Machine-learning estimates, not calculations

formula; functional; remark; work of separation per unit area [J/m^2]
P4/mmm MnPt(110)/I4/mmm TiGa3(001) interface; ML-estimated r²SCAN+rVV10; -; 3.62
I4/m Nb5Te4(100) on Fm-3m Al(111); ML-estimated r²SCAN+rVV10; -; 0.44
P42/mnm TiO2(101)/P42/mnm CoF2(100) interface; ML-estimated r²SCAN+rVV10; -; 1.67
Pnma ZrGe(110)/P-3m1 SrZn2P2(10-11) interface; ML-estimated r²SCAN+rVV10; this method failed a lab check: work of separation; 0.95
P63/mmc Be(0001)/R-3 CaSnF6(01-12) interface; ML-estimated r²SCAN+rVV10; this method failed a lab check: work of separation; 0.63
P63/mmc Zr(0001)/I4/mcm Ir3Si(001) interface; ML-estimated r²SCAN+rVV10; -; 5.95
Pnma FeB(110)/F-43m ZnTe(100) interface; ML-estimated r²SCAN+rVV10; this method failed a lab check: work of separation; 0.98
C2/m CuAl(10-1)/Pm-3m Ti3AlN(111) interface; ML-estimated r²SCAN+rVV10; -; 3.18